Rough figures, taken from calculations and perturbed at random

approximate DFT-HSE06 run on GaN (gallium nitride), C-on-Ga substitution adjacent to a Mn-on-Ga substitution finished: binding energy of the complex (C_Ga[+] + Mn_Ga[+] -> (C_Ga-Mn_Ga)[2+], energy cost of separating the pair) = 0.04 eV
approximate DFT-HSE06 run on beta-silicon nitride, Si-on-N antisite adjacent to an interstitial H atom finished: binding energy of the complex (Si_N[-] + Hᵢ[+] -> (Si_N-Hᵢ)[0], energy cost of separating the pair) = 2.34 eV
approximate DFT-HSE06 run on rhombohedral lanthanum aluminate, Ca-on-La substitution adjacent to a F-on-O substitution finished: binding energy of the complex (Fermi level at the valence band maximum, energy cost of separating the pair) = -0.18 eV
approximate DFT-HSE06 run on monoclinic InGaZnO₄ (IGZO) in #10, F-on-O substitution adjacent to a W-on-In substitution, ordered alloy phase (remark: F_O–W_In(+4) may not be converged; W_In(+3) may not be converged) finished: binding energy of the complex (F_O[+] + W_In[3+] -> (F_O-W_In)[4+], energy cost of separating the pair) = -0.92 eV